Surrogate-model predictions

compound & theory & remark & ideal work of separation [J/m2] \\
\hline
rhombohedral B$_6$P(10$\bar{1}$1) covered by NaCl-type GdSb(100) & ML-r²SCAN+rVV10 & this method failed a lab check: work of separation & 2.28 \\